Values estimated by a neural network for possibly hypothetical materials (not calculations)

Calculations on ZnTe (110) contacted by VNi2Ga with ML-r2SCAN yield a specific interface energy γ_i of 0.92 J/m^2.